Properties predicted by machine learning (not simulated directly).

At the ML-DFT-r2SCAN level, yttrium orthovanadate (YVO4) (space group I4_1/amd, tetragonal) shows a predicted bandgap energy of 3.37 eV. According to ML-DFT-r2SCAN, Cu3Zn2Ga8 (space group P2/m, monoclinic) has a predicted bandgap energy of 0.00 eV.